Estimated by a model fitted to DFT

crystal & theory & remark & W$_{sep}$ [J/m2] \\
\hline
orthorhombic iron diarsenide (101) deposited on tetragonal Ba$_3$TiS$_5$(001) & ML-r2SCAN+rVV10 & - & 0.9 \\
cubic cobalt(111) deposited on rhombohedral gallium oxide (0001) & ML-r2SCAN+rVV10 & this method failed a lab check: work of separation & 1.4 \\
Ni(001) on TaN-ended Ta2N(11−21) (ε-Fe2N structure) & ML-r2SCAN+rVV10 & this method has passed no lab check, and failed one on pairs that react & 4.8 \\
trigonal discandium carbide (10$\bar{1}$0) deposited on cubic tantalum nitride (100) & ML-r2SCAN+rVV10 & - & 2.7 \\
CuAu(101) on Ti-ended Ti3AlC2(0001) (312 MAX structure) & ML-r2SCAN+rVV10 & this method has passed no lab check, and failed one on pairs that react & 4 \\
tin(100)–TiO2-ended barium titanate (001) interface & ML-r2SCAN+rVV10 & this method failed a lab check: a work of adhesion's change between two substrates & 0.7 \\
Pnnm PtGe2(110) on Pm-3m SmRh(110) & ML-r2SCAN+rVV10 & - & 2.5 \\
rhombohedral KNdTe$_2$(10$\bar{1}$4) deposited on cubic zinc sulfide (110) & ML-r2SCAN+rVV10 & - & 0.4 \\
orthorhombic cobalt monoboride (210) deposited on tetragonal AlGaAs$_2$(001) [zincblende (100)] & ML-r2SCAN+rVV10 & this method failed a lab check: work of separation & 1.7 \\
hexagonal LaCu$_2$(10$\bar{1}$1) deposited on tetragonal TiGa$_3$(001) & ML-r2SCAN+rVV10 & - & 2.4 \\
zirconium(0001)–diamond-type carbon(001) interface & ML-r2SCAN+rVV10 & this method failed its lab check & 4.5 \\
rhombohedral Mo$_3$Te$_4$(01$\bar{1}$2) deposited on cubic yttrium sesquicarbide (110) & ML-r2SCAN+rVV10 & - & 1.6 \\
Pnma SrHfO3(101) on Amm2 KNbO3(100) & ML-r2SCAN+rVV10 & - & 1.1 \\
Pnma NiSi(111) on Pnnm CaCl2(100) & ML-r2SCAN+rVV10 & this method failed a lab check: work of separation & 0.5 \\
R-3c LaAlO3(01-12) on Cmcm InPO4(011) & ML-r2SCAN+rVV10 & - & 1.7 \\
cubic BaMoO$_3$(100) deposited on cubic tantalum(100) & ML-r2SCAN+rVV10 & - & 4 \\
tetragonal Nb$_4$N$_5$(001) deposited on hexagonal cadmium sulfide (11$\bar{2}$0) & ML-r2SCAN+rVV10 & this method failed a lab check: work of separation & 1.1 \\
CuAu(101)–titanium nitride (110) interface & ML-r2SCAN+rVV10 & this method has passed no lab check, and failed one on pairs that react & 2.6 \\
cubic BaNbO$_3$(110) deposited on tetragonal manganese dioxide (110) & ML-r2SCAN+rVV10 & this method failed a lab check: work of separation & 1.7 \\
P63/mmc Co(0001) on Pnma BaCO3(100) & ML-r2SCAN+rVV10 & this method failed a lab check: work of separation & 0.5 \\
I4/mmm Na2HgO2(001) on P-6m2 GaSe(0001) & ML-r2SCAN+rVV10 & - & 0.3 \\
orthorhombic chrome carbide (100) deposited on cubic ErAuSn(110) & ML-r2SCAN+rVV10 & this method failed a lab check: work of separation & 3 \\
tetragonal Pd$_4$Se(110) deposited on orthorhombic Cu$_3$Sn(100) & ML-r2SCAN+rVV10 & - & 3.1 \\
orthorhombic Ru$_4$Si$_3$(001) deposited on cubic ZrMo$_2$(100) & ML-r2SCAN+rVV10 & - & 4.9 \\